# Approximate values from a learned model for possibly hypothetical materials (not calculations)

[ML-r2SCAN meta-GGA] YAgSi (No. 11): worst-axis resistivity scaling figure of merit ρ_0 × λ = 176 ×10⁻¹⁶ Ω m²
[ML-r2SCAN meta-GGA] Zr6AuIr5 (Cmmm): worst-axis resistivity scaling figure of merit ρ_0 × λ = 12 ×10⁻¹⁶ Ω m²
[ML-r2SCAN meta-GGA] Yb2OSe2 (No. 14): worst-axis resistivity scaling figure of merit ρ_0 × λ = 204 ×10⁻¹⁶ Ω m²
[ML-r2SCAN meta-GGA] Zr4Mo2In3C3 (No. 15): worst-axis resistivity scaling figure of merit ρ_0 × λ = 54 ×10⁻¹⁶ Ω m²
[ML-r2SCAN meta-GGA] U10In3Bi3 (No. 189): worst-axis resistivity scaling figure of merit ρ_0 × λ = 49 ×10⁻¹⁶ Ω m²
[ML-r2SCAN meta-GGA] Ru8Bi (No. 191): worst-axis resistivity scaling figure of merit ρ_0 × λ = 17 ×10⁻¹⁶ Ω m²
[ML-r2SCAN+rVV10] SrBi2 (No. 63): worst-axis resistivity scaling figure of merit ρ_0 × λ = 137 ×10⁻¹⁶ Ω m²
[ML-r2SCAN meta-GGA] ZrAu3GaAl (No. 63): worst-axis resistivity scaling figure of merit ρ_0 × λ = 27 ×10⁻¹⁶ Ω m²
[ML-r2SCAN meta-GGA] Ca3Y3Sc5Ru (No. 65): worst-axis resistivity scaling figure of merit ρ_0 × λ = 50 ×10⁻¹⁶ Ω m²
[ML-r2SCAN meta-GGA] Zn2SbAl (P4/mmm): worst-axis resistivity scaling figure of merit ρ_0 × λ = 11 ×10⁻¹⁶ Ω m²
[ML-r2SCAN meta-GGA] Nb6VHf5 (No. 148): worst-axis resistivity scaling figure of merit ρ_0 × λ = 18 ×10⁻¹⁶ Ω m²
[ML-r2SCAN meta-GGA] La6Ge2Te3Se (C2/m): worst-axis resistivity scaling figure of merit ρ_0 × λ = 35 ×10⁻¹⁶ Ω m²
[ML-r2SCAN meta-GGA] Sr3TaC4 (No. 65): worst-axis resistivity scaling figure of merit ρ_0 × λ = 72 ×10⁻¹⁶ Ω m²
[ML-r2SCAN meta-GGA] Rh4Nb2Sn3C3 (C2/c): worst-axis resistivity scaling figure of merit ρ_0 × λ = 32 ×10⁻¹⁶ Ω m²
[ML-r2SCAN+rVV10] Te4AlBi4 (No. 137): worst-axis resistivity scaling figure of merit ρ_0 × λ = 51 ×10⁻¹⁶ Ω m²
[ML-r2SCAN meta-GGA] La3Lu2Al10Zn3Ru (I-4m2): worst-axis resistivity scaling figure of merit ρ_0 × λ = 46 ×10⁻¹⁶ Ω m²